Estimates for ideal, clean interfaces

Compound	Method	Remark	Ideal work of separation (W_sep) [J m-2]
V3Si (100) (Pm-3n) covered by NbTe4 (100) (P4/mcc)	ML-estimated r2SCAN+rVV10	-	2.36
BeP2 (11-1) (C2/c) covered by Pt2Ge3 (100) (Pnma)	ML-estimated r2SCAN+rVV10	this method failed a lab check: work of separation	1.77